Estimates from a network trained on simulations for possibly hypothetical materials (not first-principles results).

[ML-r2SCAN meta-GGA] AgAlMo2O8 (space group #164): optical permittivity ε_opt = 3.42
[ML-HSE06 hybrid DFT] Sr5(LaO3)3Br (space group #20): optical permittivity ε_opt = 3.57
[ML-r2SCAN meta-GGA] Ti3Nb4VCN3O12 (space group Cm): optical permittivity ε_opt = 7.51
[ML-HSE06 hybrid DFT] Lu2SO4 (space group #62): optical permittivity ε_opt = 3.70
[ML-HSE06 hybrid DFT] MnSO4 (space group #12): optical permittivity ε_opt = 2.66
[ML-r2SCAN meta-GGA] Ga3AlSe4 (space group #2): optical permittivity ε_opt = 6.58
[ML-HSE06 hybrid DFT] ZnZrTa2O8 (space group #15): optical permittivity ε_opt = 4.43
[ML-r²SCANh] defect chalcopyrite ZnAl2Te4: optical permittivity ε_opt = 7.05
[ML-r²SCAN0] Y2Al4Cd4PoO12 (space group #24): optical permittivity ε_opt = 4.05
[ML-r²SCAN and r²SCAN+rVV10] Ba5TeS4 (space group #12): optical permittivity ε_opt = 4.67
[ML-r2SCAN meta-GGA] Rb2Mg3Sc3Tl4Cu3Te12 (space group #15): clamped-ion permittivity ε_∞ computed with the r2SCAN functional = 8.8
[ML-r2SCAN meta-GGA] K2MgS2 (space group #36): optical permittivity ε_opt = 3.37
[ML-r2SCAN meta-GGA] Ca3O(OAg)4 (space group #164): optical permittivity ε_opt = 5.27
[ML-r2SCAN meta-GGA] VO (space group #57): clamped-ion permittivity ε_∞ computed with the r2SCAN functional = 7.22
[ML-r²SCAN0] K3TaGe2O8 (space group #1): optical permittivity ε_opt = 2.76
[ML-r²SCAN+U and HSE06] AgNi2AsO6 (space group #146): optical permittivity ε_opt = 8.7
[ML-r2SCAN meta-GGA] Ca7MnN6 (space group Pbcn): clamped-ion permittivity ε_∞ computed with the r2SCAN functional = 6.55
[ML-r2SCAN meta-GGA] BaNa2Zn4GeBi2Te10 (space group #121): clamped-ion permittivity ε_∞ computed with the r2SCAN functional = 11.6
[ML-HSE06 hybrid DFT] LiLaSe2 (space group #166): optical permittivity ε_opt = 5.86
[ML-r2SCAN meta-GGA] Ba2GaVO6 (space group I4/m): optical permittivity ε_opt = 5.69
[ML-r2SCAN meta-GGA] AgInSeS (space group #9): optical permittivity ε_opt = 7.47
[ML-HSE06 hybrid DFT] Na5TaO5 (space group C2/m): optical permittivity ε_opt = 2.87
[ML-r2SCAN meta-GGA] Y3AgSiS7 (space group P63): optical permittivity ε_opt = 6.79
[ML-HSE06 hybrid DFT] CaGd4O7 (space group #2): optical permittivity ε_opt = 3.81
[ML-r2SCAN meta-GGA] B2O3 (space group #4): clamped-ion permittivity ε_∞ computed with the r2SCAN functional = 2.44
[ML-r2SCAN meta-GGA] Be5Te4S (space group #44): clamped-ion permittivity ε_∞ computed with the r2SCAN functional = 6.53
[ML-HSE06 hybrid DFT] Ni2GaSbO6 (space group #146): optical permittivity ε_opt = 4.21
[ML-r²SCANh] Y2TiO5 (space group #62): optical permittivity ε_opt = 3.95
[ML-r2SCAN meta-GGA] HfTeSeO6 (space group P21/c): optical permittivity ε_opt = 3.89
[ML-r²SCAN and r²SCAN+rVV10] Mg2SeS (space group #156): optical permittivity ε_opt = 4.02
[ML-r²SCAN+U and HSE06] Fe3F8·2H2O (space group #2): optical permittivity ε_opt = 2.54
[ML-HSE06 hybrid DFT] K3La(BO3)2 (space group Pnnm): optical permittivity ε_opt = 2.61